Machine-learning estimates, not calculations

ML-estimated r2SCAN+rVV10 run on Pm-3m HfRu(100) on Pmc21 AlInN2(010) [wurtzite (10-10)] (remark: this method failed a lab check: work of separation) finished: work of separation = 3.38 J/m²
ML-estimated r2SCAN+rVV10 run on Zr5Al3C(10-10)/HoRh(110) finished: work of separation = 3.06 J/m²